Rough figures, taken from calculations and perturbed at random

| compound | symmetry | system | theory | remark | transition level below conduction band (0/-1) [eV] |
|---|---|---|---|---|---|
| ZrHfO<sub>4</sub> | Pc | Mg<sub>Hf</sub>, ordered alloy phase | approximate HSE06 | the host may rearrange around Mg_Hf(0) | 4.33 |